# A fitted model's guesses for real and hypothetical materials

Task: estimate the ML-r²SCAN result for Ti2Nb2AlTlZn2 (P1).
Answer: 700–1350 nm absorption cross section per volume of a sphere in water in the small-particle limit 4.63 μm²/μm³

Q: What does ML-r²SCAN give for HfIrPdGa (I-4m2)?
A: The crystal binding energy relative to isolated atoms is 5.94 eV per atom.

Task: estimate the ML-r²SCAN result for Y2PdZn2 (C2/c).
Answer: intensity reflection coefficient at 633 nm 64.0 %

Q: What does ML-r2SCAN+rVV10 with HSE06 band edges give for the InGaAs2(112) [zincblende (110)]/GeSb2Te4(0001) heterojunction?
A: The electron barrier from GeSb2Te4 into InGaAs2 is 0.19 eV.

Task: estimate the ML-r2SCAN+rVV10 result for CoSn2(101) on IrAs3(100).
Answer: dipole potential step across the interface -0.65 eV

Q: What does ML-r²SCAN give for Al9Ag8PbAu10 (C2/m)?
A: The interband ε_2 at 2 eV is 16.7.

Q: What does ML-r²SCAN give for Y40Ge15As5Se12O8 (P4/mmm)?
A: The spectral width of the hyperbolic regime is 0.000 eV.

Task: estimate the ML-r2SCAN shifted to the HSE06 gap result for PbCaLi2F8 (I-4).
Answer: n at 589 nm 1.55